AgZn₂InTe₄ (I4̄2m), (001) face by an ML model of the study of adsorption in HSE06+D4 (starting from r²SCAN's structures) -> HSE06+D4 adsorption energy of oxygen 1.9 eV